amorphous Si0.75La0.25O1.39N0.33 / ML-r²SCAN (remark: a learned potential made the glass) / formation energy: -2.73 eV atom⁻¹
ML SnSe in contact with Al (111) / ML-r2SCAN+rVV10 with HSE06 band edges (remark: this method failed a lab check) / n-type Schottky barrier: 0.62 eV
CrH2F2 (C2/m) / ML-HSE / estimated E_g: 4.38 eV
cubic TiN (100)/monoclinic V2O5 (001) interface / ML-r2SCAN+rVV10 with HSE06 band edges (remark: this method failed a lab check) / n-type Schottky barrier: 0.33 eV
InSr3Ba6 (P21/m) / ML-r2SCAN, from the Fermi surface / average unscreened plasma frequency: 0.98 eV
Pt4Ni5 (C2/m), (010) surface / ML-r²SCAN / E_surf: 2.01 J m⁻²
SnRb2Te3O12 (R-3m) / ML-r²SCAN / hole effective mass m_h*: 3.4 mₑ
PoS2 (P-3m1) / ML-HSE06+D3 / estimated E_g: 1.03 eV
orthorhombic W2C (101)/tetragonal BiOF (001) / ML-r2SCAN+rVV10 (remark: this method failed a lab check) / work of separation (WoS): 1.38 J m⁻²
P4/mmm MnIr(110) on Fm-3m GeTe(110) / ML-r2SCAN+rVV10 with HSE06 band edges (remark: this method failed a lab check) / n-type Schottky barrier: 0.30 eV
Sr5Ge3 on O-terminated diamond (110) / ML-r2SCAN with HSE06 band edges (remark: this method failed a lab check) / n-type Schottky barrier: 2.95 eV
interface of In0.125Ga0.875As0.4375Sb0.5625 with Al0.75Ga0.25As0.8125P0.1875 grown on GaAs(110) / ML-HSE06+SOC (remark: this method failed a lab check) / conduction band offset E_c(Al0.75Ga0.25As0.8125P0.1875) − E_c(In0.125Ga0.875As0.4375Sb0.5625): 0.24 eV
ordered Mg1.5Zn0.5Au (P-3m1) / ML-r²SCAN / heat of formation: -0.45 eV atom⁻¹
Re4CoSi2 (Cmmm) / ML-r²SCAN / shear modulus: 160 GPa
Ba6SbP3 (P21/m) / ML-r2SCAN+rVV10 / heat of formation: -1.24 eV atom⁻¹
TaPt3 on ZnSe (001) / ML-r2SCAN with HSE06 band edges (remark: this method failed a lab check) / n-type Schottky barrier: 1.35 eV